Crystal	Method	Interfacial energy per unit area (γ_int) [J/m2]
AlSb(110) contacted by Yb3Si5	ML-r²SCAN	0.36